{"formula": "TlFe(CO3)(TeO3)", "sg": "Pbcm", "xc": "ML-r2SCAN+rVV10 and HSE06", "low-frequency dielectric constant": 15.0}
{"formula": "C13H11CuN3O5S", "sg": "No. 1", "xc": "ML-r2SCAN+U, with HSE06's ε∞", "low-frequency dielectric constant": 4.21}
{"formula": "CsBaCaH3S", "sg": "No. 107", "xc": "ML-DFT-r2SCAN", "low-frequency dielectric constant": 10.3}
{"formula": "BaY4Ti5O17", "sg": "No. 11", "xc": "ML-DFT-r2SCAN", "low-frequency dielectric constant": 47.1}